# Learned estimates of DFT results for known or invented materials

formula & functional & valence offset (film less substrate) [eV] \\
\hline
monoclinic HfSe$_3$(101) on a monoclinic MnPS$_3$(001) substrate & ML-r²SCAN+rVV10 with HSE06 band edges & 1.37 \\
Ag2BaSnSe4(010) [I222]/RbLaSe2(10-14) [R-3m] & ML-r²SCAN+rVV10 with HSE06 band edges & 0.99 \\
monoclinic Bi$_2$In$_4$S$_9$(001) on an orthorhombic Sr$_2$Ta$_2$O$_7$(010) substrate, coincidence cell 2 & ML-r²SCAN+rVV10 with HSE06 band edges & 1.94 \\
Pm-3m BaZrO3(100) on F-43m BAs(110) & ML-r²SCAN+rVV10 with HSE06 band edges & -1.73 \\